Calculated results with some random noise added

When P_i diffusion in ordered ferroelectric HfZrO4 (q=-1) is calculated with approximate r²SCAN, the migration energy (Em) parallel to [0 0 1] is 0.68 eV.